Estimates, from a fitted model

# ML-estimated Debye temperature Θ_D [K]; ML-estimated average volume per atom [Å³]; ML-estimated thermal conductivity [W/(cm K)]; ML-estimated energy of formation [eV per atom]; ML-estimated highest phonon frequency [cm⁻¹]
Fe2.92Ge1.02Te1.6S0.4: 221 17.9 0.0333 -0.20 365
Ba2CuBiTe4: 173 34 0.0061 -1.04 154
Al67Cu11.1W21.9: 462 15.0 0.199 -0.21 400
La11Pd4Al0.5In8.5: 205 28 0.0233 -0.72 181
ZrHgMo: 260 19.3 0.220 -0.19 247
LaSr0.76Ba0.24NiO4: 385 13.4 0.0291 -2.70 655
In4Al3Pr2Yb: 240 24 0.151 -0.52 281
ZnBaAsCl: 260 26 0.0145 -1.52 237
Ga1.962Ni0.038O3: 564 10.4 0.111 -2.24 771
RbSe0.8S0.2: 146 38 0.0063 -1.10 334
Nb3Sb2Se6: 277 22 0.0186 -0.76 296
ZrAsO: 416 15.4 0.0478 -2.25 499
NiGaSe2: 222 21 0.0470 -0.57 276
Lu0.23Sc0.77MnSi: 438 16.3 0.0408 -0.66 376
Tm4P6Cu7: 328 16.2 0.091 -0.89 318
CoCaGe: 318 19.3 0.183 -0.47 270
IrYAs: 263 18.8 0.059 -1.08 240
P63/mmc Se0.95Li0.05: 164 27 0.0099 -0.05 341
InV2C: 477 13.3 0.284 -0.38 650
BCDy: 453 12.7 0.284 -0.61 1300
Cmcm LaB4W3: 481 12.6 0.216 -0.40 715
Nb3InS1.8O4.2: 343 15.5 0.0280 -2.09 668
Sr2Cu0.83Sb1.17As6: 247 24 0.0237 -0.55 237
Ti0.96V0.21Fe0.1Cr1.73: 480 13.8 0.242 -0.05 400